Ca4MgO5(2 1 1) [I-4] / ML-r2SCAN meta-GGA / specific surface energy 1.08 J m-2
amorphous Ta39Te32Ga29 oxide / ML-r2SCAN+rVV10 (remark: a learned potential made the glass) / modulus of elasticity 70 GPa
CuCs2I4 [P4/mmm] / ML-r2SCAN+rVV10 / CBM effective mass 5.6 m0
hexagonal Zr (10-10)/cubic HfN (100) interface / ML-r2SCAN+rVV10 (remark: this method failed a lab check) / ideal work of separation 3.15 J m-2
Cu4In6Ba5As6S6 [Immm], neutral missing S atom (VS), μ_S at the S-rich limit / ML-r2SCAN+rVV10 / ΔEf 3.42 eV
ScSb2Zr [Immm] / ML-r2SCAN meta-GGA / enthalpy of formation -0.96 eV per atom
AlZnAsS [R3m] / ML-DD-r2SCANH with spin-orbit coupling / predicted VBM–CBM gap 2.55 eV
Ta3ScHf11O8 [Pm] / ML-DFT (PBEsol) / compression modulus 190 GPa
Cu3Au (111)/X1 oxyorthosilicate-type La2SiO5 (100) interface / ML-r2SCAN+rVV10 with HSE06 band edges / electron barrier height 3.01 eV
Zr6Zn23B [Fm-3m] / ML-r2SCAN meta-GGA / plasma frequency ωp 2.55 eV
Y2O2S [Fddd] / ML-r2SCAN meta-GGA / CBM effective mass 0.68 m0
amorphous Ta17.2Si17.2O42.7N23 / ML-r2SCAN meta-GGA (remark: a learned potential made the glass) / formation energy E_f -2.16 eV per atom
Sc5Si3/Si (110) interface / ML-r2SCAN with HSE06 band edges (remark: this method failed a lab check) / electron barrier height 0.26 eV
Sn2Co5Si(1 1 2) [I4/mmm] / ML-r2SCAN meta-GGA / specific surface energy 1.32 J m-2
InPtTh(10-10) [P-62m] / ML-r2SCAN meta-GGA / E_vac − EF 3.47 eV
Ba (110)/N-terminated antiperovskite-type Ti3AlN (111) interface / ML-r2SCAN+rVV10 (remark: this method failed a lab check) / ideal work of separation 1.85 J m-2
In3Au2Sr2(0 1 0) [C2/m] / ML-DFT (PBEsol) / E_vac − EF 3.48 eV
NaRbOS [P3m1] / ML-r2SCAN+rVV10 / enthalpy of formation -1.35 eV per atom
CuZn (110)/rutile-type ZnF2 (110) interface / ML-r2SCAN+rVV10 (remark: this method failed a lab check) / ideal work of separation 0.64 J m-2
film of tetragonal CuAl2 (101) on trigonal La2O3 (0001), lattice match 2 / ML-r2SCAN+rVV10 with HSE06 band edges (remark: this method failed a lab check) / electron barrier height 1.43 eV
amorphous B0.8Si0.2O0.97N0.42 on GaN / ML-r2SCAN with hybrid band edges (remark: a learned potential made the glass; this method failed a lab check) / conduction-band offset (B0.8Si0.2O0.97N0.42 minus GaN) 4.19 eV
2L-Mg2In2Te5 / ML-r2SCAN+rVV10 (remark: this method failed a lab check) / W_sep 0.244 J m-2
amorphous Hf-Zr-Y-O (cation ratio Hf:Zr:Y = 74:15:11) / ML-r2SCAN meta-GGA (remark: a learned potential made the glass) / static relative permittivity 20.0
Sn2HfO4 [P42/mbc] / ML-GW (G0W0 from r2SCAN) / predicted VBM–CBM gap 3.29 eV